CoC6O2N6H8 [C2/m, No. 12]
functional: ML-r2SCAN+rVV10
hole effective mass: 11.7 m_e

GeSi2Te4S2 [I-42d], at 300 K
functional: ML-r2SCAN+rVV10
lattice thermal conductivity κ_pure of isotopically pure material: 1.37 W/m-K

ZrMo2O8 [C2/c], (11-1) surface, from the bulk band edges
functional: ML-DFT-r2SCAN
ionization potential (IP): 8.66 eV

La4Y12Bi9P3 [P4/nmm, No. 129]
functional: ML-r2SCAN+rVV10
plasma energy: 2.40 eV

NiPt2SnGe2 [P63/mmc], (10-10) surface
functional: ML-DFT-r2SCAN
DFT-r2SCAN adsorption energy of atomic hydrogen: -0.32 eV

ZnSnAs2(101)/Hf2N2S(01-11) heterostructure
functional: ML-r2SCAN+rVV10 with HSE06 band edges
VBO (film − the substrate): 0.80 eV

MoO(SeO4) [P4/n]
functional: ML-r2SCAN+U
G: 32.4 GPa

NdAl2BiSe6 [P21, No. 4]
functional: ML-r2SCAN+rVV10
average electron effective mass: 1.11 m_e

CaGe(OH)2S2 [C222], (501) surface
functional: ML-r2SCAN+rVV10
surface energy γ: 0.58 J/m2

(20-1)-oriented Pd6AgAu surface [C2/m, No. 12]
functional: ML-DFT-r2SCAN
r²SCAN adsorption energy of NH3: -0.96 eV

amorphous Ge7Sb17Se76 (at.%)
functional: an ML model of a learned potential
density ρ: 4.63 g/cm³

CuPd(110)–MgSiN2(010) interface
functional: ML-r2SCAN+rVV10
remark: this method failed a lab check
work of separation (WoS): 1.85 J/m2